Estimates, from a fitted model

Among its properties, CsIn$_2$F$_7$ has an ML-estimated Debye temperature of 209 K.
The ML-estimated Debye temperature Θ_D associated with Nb$_2$TlC is 310 kelvin.
It is known that Zr$_2$Fe$_{0.6}$Pd$_{0.4}$ has an ML-estimated Debye temperature of 253 kelvins.
The reference value for the ML-estimated characteristic Debye temperature of SrFeCoP2 is 381 K.
The ML-estimated Debye temperature of Nd$_4$ZrNi, for what it's worth, is 154 kelvin.
The ML-estimated Debye temperature θ_D of GdNi$_4$Sn$_6$ is of order 241 K.